Properties predicted by machine learning

ML-r²SCAN with hybrid band edges run on amorphous Zr0.6Al0.4O1.8 on InP (remark: a learned potential made the glass; this method failed a lab check) finished: conduction-edge offset (Zr0.6Al0.4O1.8 minus InP) = 2.46 eV
ML-r²SCAN with hybrid band edges run on a-Hf2Y2O7/GaN (remark: a learned potential made the glass; this method failed a lab check) finished: conduction-edge offset (Hf2Y2O7 minus GaN) = 1.69 eV
ML-r²SCAN with hybrid band edges run on a-Sc0.6Nb0.4O1.9/GaAs (remark: a learned potential made the glass; this method failed a lab check) finished: conduction-edge offset (Sc0.6Nb0.4O1.9 minus GaAs) = 1.16 eV
ML-r²SCAN with hybrid band edges run on a-P0.8La0.2O2.3/single-layer MoSe2 (remark: a learned potential made the glass; this method failed a lab check) finished: conduction-edge offset (P0.8La0.2O2.3 minus MoSe2) = 2.90 eV
ML-r²SCAN with hybrid band edges run on amorphous Zr0.7Sc0.3O1.85 on Si (remark: a learned potential made the glass; this method failed a lab check) finished: conduction-edge offset (Zr0.7Sc0.3O1.85 minus Si) = 1.22 eV
ML-r²SCAN with hybrid band edges run on amorphous Nb0.6Hf0.4O1.4N0.6 on InAs (remark: a learned potential made the glass; this method failed a lab check) finished: conduction-edge offset (Nb0.6Hf0.4O1.4N0.6 minus InAs) = 1.68 eV
ML-r²SCAN with hybrid band edges run on a-In0.5Ba0.5O0.76N0.33/Si (remark: a learned potential made the glass; this method failed a lab check) finished: conduction-edge offset (In0.5Ba0.5O0.76N0.33 minus Si) = -0.23 eV
ML-r²SCAN with hybrid band edges run on a-Dy0.7Hf0.3O1.65/GaN (remark: a learned potential made the glass; this method failed a lab check; 4f levels left out) finished: conduction-edge offset (Dy0.7Hf0.3O1.65 minus GaN) = 1.53 eV
ML-r²SCAN with hybrid band edges run on a-Nb0.6Sn0.4O2.3/4H-SiC (remark: a learned potential made the glass; this method failed a lab check) finished: conduction-edge offset (Nb0.6Sn0.4O2.3 minus 4H-SiC) = -0.31 eV
ML-r²SCAN with hybrid band edges run on a-La0.7Hf0.3O1.65/4H-SiC (remark: a learned potential made the glass; this method failed a lab check) finished: conduction-edge offset (La0.7Hf0.3O1.65 minus 4H-SiC) = 0.38 eV
ML-r²SCAN with hybrid band edges run on a-GeO2/single-layer MoS2 (remark: a learned potential made the glass; this method failed a lab check) finished: conduction-edge offset (GeO2 minus MoS2) = 0.81 eV
ML-r²SCAN with hybrid band edges run on a-Er0.6Sc0.4O1.5/GaN (remark: a learned potential made the glass; this method failed a lab check; 4f levels left out) finished: conduction-edge offset (Er0.6Sc0.4O1.5 minus GaN) = 1.51 eV
ML-r²SCAN with hybrid band edges run on a-GeO0.44N1.04/InAlAs2 (remark: a learned potential made the glass; this method failed a lab check) finished: conduction-edge offset (Ge1O0.44N1.04 minus InAlAs2) = 0.38 eV
ML-r²SCAN with hybrid band edges run on amorphous Y0.7B0.3O1.5 on GaN (remark: a learned potential made the glass; this method failed a lab check) finished: conduction-edge offset (Y0.7B0.3O1.5 minus GaN) = 2.13 eV
ML-r²SCAN with hybrid band edges run on amorphous HoGaO3 on Ge (remark: a learned potential made the glass; this method failed a lab check; 4f levels left out) finished: conduction-edge offset (HoGaO3 minus Ge) = 1.69 eV
ML-r²SCAN with hybrid band edges run on a-Zr0.9Sc0.1O1.71N0.19/single-layer WS2 (remark: a learned potential made the glass; this method failed a lab check) finished: conduction-edge offset (Zr0.9Sc0.1O1.71N0.19 minus WS2) = 1.40 eV